ML estimates for possibly hypothetical materials (not simulated directly):

ML-r2SCAN+rVV10 with HSE06 band edges predicts that lanthanum copper oxysulfide (102) covered by orthorhombic barium titanate (010), lattice match 2 has a valence band step from the substrate to the film of -2.59 eV.

ML-r2SCAN+rVV10 with HSE06 band edges predicts that bismuth metasilicate (100) covered by potassium fluoride (100) has a valence band step from the substrate to the film of -2.29 eV.

ML-r2SCAN+rVV10 with HSE06 band edges gives Fm-3m LiBr(110) on P42/mnm ZnF2(100) a valence band step from the substrate to the film of 2.72 eV.

ML-r2SCAN+rVV10 with HSE06 band edges predicts that copper aluminum disulfide (101) covered by Cs₂HgO₂ (110) has a valence band step from the substrate to the film of -0.72 eV.

ML-r2SCAN+rVV10 with HSE06 band edges predicts that I4/mcm TlInSe2(100) on Cmc21 K2Se3(100) has a valence band step from the substrate to the film of 0.32 eV.

ML-r2SCAN+rVV10 with HSE06 band edges gives Cmc21 ZrGeTe4(010) on C2/c BiVO4(11-1) a valence band step from the substrate to the film of 1.81 eV.

ML-r2SCAN+rVV10 with HSE06 band edges predicts that barium stannate (100) covered by trigonal lanthanum oxide (0001) has a valence band step from the substrate to the film of 0.59 eV.

ML-r2SCAN+rVV10 with HSE06 band edges predicts that scandium niobate (010) covered by yttrium fluorosulfide (101̄0) has a valence band step from the substrate to the film of 1.78 eV.

ML-r2SCAN+rVV10 with HSE06 band edges gives P43212 ZnP2(001) on F-43m InP(100) a valence band step from the substrate to the film of -0.32 eV.

ML-r2SCAN+rVV10 with HSE06 band edges gives I41/amd BaCu2O2(100) on Fm-3m HfO2(110) a valence band step from the substrate to the film of 1.53 eV.

ML-r2SCAN+rVV10 with HSE06 band edges gives strontium zinc oxide (001) covered by zinc selenide (110) a valence band step from the substrate to the film of 1.60 eV.

ML-r2SCAN+rVV10 with HSE06 band edges gives boron phosphide (110) covered by magnesium telluride (101̄0) a valence band step from the substrate to the film of -0.60 eV.

ML-r2SCAN+rVV10 with HSE06 band edges predicts that ScAuSn (110) covered by bismuth oxychloride (001) has a valence band step from the substrate to the film of -3.77 eV.

ML-r2SCAN+rVV10 with HSE06 band edges predicts that I41/amd Mg2NF(001) on P42/nmc HfO2(001) has a valence band step from the substrate to the film of 2.94 eV.

ML-r2SCAN+rVV10 with HSE06 band edges gives potassium peroxide (110) covered by antimony selenide (100), lattice match 2 a valence band step from the substrate to the film of -0.15 eV.

ML-r2SCAN+rVV10 with HSE06 band edges gives R-3m Sb2Te3(0001) on R-3c Cr2O3(01-12) a valence band step from the substrate to the film of 1.84 eV.

ML-r2SCAN+rVV10 with HSE06 band edges gives F-43m AlP(100) on P63/mmc InSe(0001) a valence band step from the substrate to the film of 0.52 eV.

ML-r2SCAN+rVV10 with HSE06 band edges gives Bi₂Te₂Se (0001) covered by cadmium cyanamide (011̄2) a valence band step from the substrate to the film of -0.09 eV.

ML-r2SCAN+rVV10 with HSE06 band edges gives indium monoselenide (0001) [P6₃/mmc] covered by tin monosulfide (100) a valence band step from the substrate to the film of 0.92 eV.

ML-r2SCAN+rVV10 with HSE06 band edges gives yttrium phosphate (110) covered by ScAlN₂ (010) [wurtzite (10-10)] a valence band step from the substrate to the film of 3.38 eV.

ML-r2SCAN+rVV10 with HSE06 band edges predicts that germanium monosulfide (100) covered by thulium oxyiodide (001) (remark: 4f levels left out) has a valence band step from the substrate to the film of -1.61 eV.

ML-r2SCAN+rVV10 with HSE06 band edges predicts that Y₃GaO₆ (110) covered by strontium manganite (100) has a valence band step from the substrate to the film of 0.07 eV.

ML-r2SCAN+rVV10 with HSE06 band edges predicts that GST124 (0001) covered by strontium fluoride (111) has a valence band step from the substrate to the film of -4.78 eV.

ML-r2SCAN+rVV10 with HSE06 band edges gives copper indium sulfide (101) covered by PrSF (001) (remark: 4f levels left out) a valence band step from the substrate to the film of -1.28 eV.